Values estimated by a neural network (not calculations)

Al0.875In0.125N/In0.25Al0.5625Ga0.1875N heterojunction, (0001) orientation, at the in-plane lattice constant of GaN by ML-HSE06 with spin–orbit coupling (remark: this method failed a lab check) => conduction band offset of In0.25Al0.5625Ga0.1875N with respect to In0.125Al0.875N -0.7 eV
Ga0.0625Al0.9375Sb/Hg0.0625Cd0.9375S0.3125Se0.6875 heterojunction, (110) orientation, at the in-plane lattice constant of InAs by ML-HSE06 with spin–orbit coupling (remark: this method failed a lab check) => conduction band offset of Hg0.0625Cd0.9375S0.3125Se0.6875 with respect to Al0.9375Ga0.0625Sb -1.3 eV
AlAs0.0625P0.6875Sb0.25/MgS on Si0.75Ge0.25(001) by ML-HSE06 with spin–orbit coupling (remark: this method failed a lab check) => conduction band offset of MgS with respect to AlAs0.0625P0.6875Sb0.25 0.4 eV
Zn0.625Cd0.375Se0.4375Te0.5625/Ga0.1875Al0.8125Sb heterojunction, (110) orientation, at the in-plane lattice constant of GaSb by ML-HSE06 with spin–orbit coupling (remark: this method failed a lab check) => conduction band offset of Al0.8125Ga0.1875Sb with respect to Zn0.625Cd0.375Se0.4375Te0.5625 0.7 eV
In0.6875Al0.3125As0.0625Sb0.9375/AlSb on In0.25Al0.75Sb(001) by ML-HSE06 with spin–orbit coupling (remark: this method failed a lab check) => conduction band offset of AlSb with respect to In0.6875Al0.3125As0.0625Sb0.9375 0.4 eV
Hg0.5625Zn0.4375S/MgS on Ge(110) by ML-HSE06 with spin–orbit coupling (remark: this method failed a lab check) => conduction band offset of MgS with respect to Hg0.5625Zn0.4375S 1.7 eV
Hg0.3125Cd0.6875Te/Cd0.125Mg0.875Te on CdTe(001) by ML-HSE06 with spin–orbit coupling (remark: this method failed a lab check) => conduction band offset of Cd0.125Mg0.875Te with respect to Hg0.3125Cd0.6875Te 1.3 eV
In0.25Al0.6875Ga0.0625As0.75P0.25/Al0.6875In0.3125As heterojunction, (001) orientation, at the in-plane lattice constant of GaAs0.9375P0.0625 by ML-HSE06 with spin–orbit coupling (remark: this method failed a lab check) => conduction band offset of In0.3125Al0.6875As with respect to In0.25Al0.6875Ga0.0625As0.75P0.25 0.0 eV
Al0.875Ga0.125As0.6875P0.3125/Ge heterojunction, (110) orientation, at the in-plane lattice constant of AlP0.875Sb0.125 by ML-HSE06 with spin–orbit coupling (remark: this method failed a lab check) => conduction band offset of Ge with respect to Al0.875Ga0.125As0.6875P0.3125 0.1 eV
Al0.9375Ga0.0625As0.1875P0.8125/Ga0.6875In0.3125P heterojunction, (110) orientation, at the in-plane lattice constant of GaP by ML-HSE06 with spin–orbit coupling (remark: this method failed a lab check) => conduction band offset of In0.3125Ga0.6875P with respect to Al0.9375Ga0.0625As0.1875P0.8125 0.3 eV
Al0.875In0.125Sb/Ga0.4375In0.5625As heterojunction, (001) orientation, at the in-plane lattice constant of InAs by ML-HSE06 with spin–orbit coupling (remark: this method failed a lab check) => conduction band offset of In0.5625Ga0.4375As with respect to In0.125Al0.875Sb -1.3 eV
Al0.5625Ga0.4375As0.3125Sb0.6875/In0.8125Al0.0625Ga0.125As0.9375Sb0.0625 heterojunction, (110) orientation, at the in-plane lattice constant of InP by ML-HSE06 with spin–orbit coupling (remark: this method failed a lab check) => conduction band offset of In0.8125Al0.0625Ga0.125As0.9375Sb0.0625 with respect to Al0.5625Ga0.4375As0.3125Sb0.6875 -0.9 eV
ZnS/Zn0.1875Cd0.5Mg0.3125S0.4375Se0.5625 heterojunction, (001) orientation, at the in-plane lattice constant of ZnSe0.4375Te0.5625 by ML-HSE06 with spin–orbit coupling (remark: this method failed a lab check) => conduction band offset of Zn0.1875Cd0.5Mg0.3125S0.4375Se0.5625 with respect to ZnS -0.3 eV
Ge0.875Sn0.125/In0.1875Al0.5Ga0.3125As0.4375P0.5625 on GaAs(001) by ML-HSE06 with spin–orbit coupling (remark: this method failed a lab check) => conduction band offset of In0.1875Al0.5Ga0.3125As0.4375P0.5625 with respect to Ge0.875Sn0.125 0.2 eV
Ga0.5625Al0.4375As/Ga0.0625In0.9375P heterojunction, (001) orientation, at the in-plane lattice constant of GaAs by ML-HSE06 with spin–orbit coupling (remark: this method failed a lab check) => conduction band offset of In0.9375Ga0.0625P with respect to Al0.4375Ga0.5625As -0.5 eV
AlAs0.875P0.125/CdS on InP(110) by ML-HSE06 with spin–orbit coupling (remark: this method failed a lab check) => conduction band offset of CdS with respect to AlAs0.875P0.125 -0.8 eV